Calculated results with some random noise added

approximate HSE gives the Vac(O)-Vac(O) associate in hexagonal germanium oxide (remark: v_O–v_O(+2) may not be converged) an Eb ((Vac(O)-Vac(O))^2+ formed from Vac(O)^0 + Vac(O)^2+, isolated defects minus complex) of 0.74 eV.
approximate HSE predicts that the N(i)-S(O) associate in monoclinic hafnium dioxide (No. 14) (remark: S_O–N_i(+1) can rearrange into a lower defect; S_O–N_i can rearrange into a lower defect; N_i can rearrange into a lower defect; a level of S_O–N_i may be missing) has an Eb ((S(O)-N(i))^+ formed from S(O)^0 + N(i)^+, isolated defects minus complex) of 0.82 eV.
approximate HSE predicts that the H(i)-Mg(Si) associate in 4H-carborundum has an Eb ((Mg(Si)-H(i))^0 formed from Mg(Si)^- + H(i)^+, isolated defects minus complex) of 1.67 eV.
approximate HSE predicts that the Ti(Al)-F(O) associate in alpha-aluminium oxide (No. 167) has an Eb ((F(O)-Ti(Al))^+ formed from F(O)^+ + Ti(Al)^0, isolated defects minus complex) of -0.1 eV.